Estimated by a model fitted to DFT

[surrogate r2SCAN+rVV10] BaBiO3 (10-1) (C2/m) on top of LiZnN (110) (F-43m): work of separation per unit area = 1.99 J/m2
[surrogate r2SCAN+rVV10] CsHgF3 (110) (Pm-3m) on top of Li3Sb (100) (Fm-3m): work of separation per unit area = 2.05 J/m2
[surrogate r2SCAN+rVV10] ScS (100) (Fm-3m) on top of FeAl3Si2 (001) (Pbcn): work of separation per unit area = 1.43 J/m2
[surrogate r2SCAN+rVV10] CuS2 (100) (Pa-3) on top of Ge (100) (Fd-3m) (remark: this method failed a lab check: work of separation): work of separation per unit area = 1.08 J/m2
[surrogate r2SCAN+rVV10] NaMgAs (001) (P4/nmm) on top of OsSb2 (110) (Pnnm): work of separation per unit area = 0.65 J/m2
[surrogate r2SCAN+rVV10] Fm-3m ThN(111) on Fd-3m Si(111) (remark: this method failed a lab check: work of separation): work of separation per unit area = 3.16 J/m2
[surrogate r2SCAN+rVV10] ZnAl2Se4 (100) (I-4) on top of CdP2 (100) (Pna21): work of separation per unit area = 0.28 J/m2
[surrogate r2SCAN+rVV10] R-3m NaYS2(0001) on P4/nmm BaHI(001): work of separation per unit area = 0.19 J/m2
[surrogate r2SCAN+rVV10] Ti5Te4 (110) (I4/m) on top of SnO2 (101) (P42/mnm) (remark: this method failed a lab check: work of separation): work of separation per unit area = 1.58 J/m2
[surrogate r2SCAN+rVV10] Pm-3m LaPb3(110) on Pbam Pb3O4(100) (remark: this method failed a lab check: work of separation): work of separation per unit area = 2.1 J/m2
[surrogate r2SCAN+rVV10] MgPd (110) (Pm-3m) on top of ErMg (111) (Pm-3m): work of separation per unit area = 2.39 J/m2
[surrogate r2SCAN+rVV10] P63/mmc RhTe(10-10) on I-42d CuGaSe2(101) (remark: this method failed a lab check: work of separation): work of separation per unit area = 0.43 J/m2
[surrogate r2SCAN+rVV10] NdRhO3 (100) (Pnma) on top of TlInSe2 (110) (I4/mcm): work of separation per unit area = 1.18 J/m2
[surrogate r2SCAN+rVV10] α-MoB-type MoB (110) covered by Na (110) (remark: this method has passed no lab check, and failed one on pairs that react): interface separation energy = 1.53 J/m2
[surrogate r2SCAN+rVV10] I4/mmm Mn2Au(110) on R-3m KLaO2(0001) (remark: this method failed a lab check: work of separation): work of separation per unit area = 0.3 J/m2
[surrogate r2SCAN+rVV10] Pm-3m CsPbBr3(100) on F-43m GaAs(100): work of separation per unit area = 0.64 J/m2
[surrogate r2SCAN+rVV10] Ir2Si (001) (Pnma) on top of ZrN (100) (Fm-3m): work of separation per unit area = 3.14 J/m2
[surrogate r2SCAN+rVV10] MgO2H2 (0001) (P-3m1) on top of Nb2O5 (100) (C2/c): work of separation per unit area = 0.49 J/m2
[surrogate r2SCAN+rVV10] CuAl2-type Mo2B (101) covered by Co (0001) (remark: this method has passed no lab check, and failed one on pairs that react): interface separation energy = 4.48 J/m2
[surrogate r2SCAN+rVV10] Cu3Ge (001) (Pmmn) on top of Ga2Se3 (010) (Cc) (remark: this method failed a lab check: work of separation): work of separation per unit area = 0.93 J/m2
[surrogate r2SCAN+rVV10] TaN (10-11) (P-6m2) on top of Ti5Si3 (10-10) (P63/mcm): work of separation per unit area = 4.31 J/m2
[surrogate r2SCAN+rVV10] P63/mcm Sc5Ge3(0001) on Fm-3m Co2FeAl(111): work of separation per unit area = 3.57 J/m2
[surrogate r2SCAN+rVV10] R-3m CdCl2(0001) on P-1 CaGe2O5(010): work of separation per unit area = 0.35 J/m2
[surrogate r2SCAN+rVV10] Ta2B (101) (I4/mcm) on top of InTe (111) (Fm-3m): work of separation per unit area = 2.48 J/m2
[surrogate r2SCAN+rVV10] Sm2O2Te (103) (I4/mmm) on top of SrF2 (110) (Fm-3m): work of separation per unit area = 0.84 J/m2
[surrogate r2SCAN+rVV10] R-3m PdCoO2(01-12) on P-43n Ag3PO4(110) (remark: this method failed a lab check: work of separation): work of separation per unit area = 1.11 J/m2
[surrogate r2SCAN+rVV10] TmTl (110) (Pm-3m) on top of CaSnF6 (01-12) (R-3) (remark: this method failed a lab check: work of separation): work of separation per unit area = 2.4 J/m2
[surrogate r2SCAN+rVV10] Ag (111) (Fm-3m) on top of LaSb (100) (Fm-3m): work of separation per unit area = 1.26 J/m2
[surrogate r2SCAN+rVV10] TiO2 (100) (rutile type) covered by Ce (111) (remark: this method failed a lab check: a work of adhesion's change between two substrates): interface separation energy = 2.3 J/m2
[surrogate r2SCAN+rVV10] I4/m Ti4O5(101) on P63/mmc Pt2Si3(0001): work of separation per unit area = 3.59 J/m2
[surrogate r2SCAN+rVV10] CaGe2O5 (010) (P-1) on top of BN (0001) (P63/mmc): work of separation per unit area = 0.27 J/m2
[surrogate r2SCAN+rVV10] P63/mmc Pr(0001) on P63/mmc MnTe(10-12) (remark: this method failed a lab check: work of separation): work of separation per unit area = 1.51 J/m2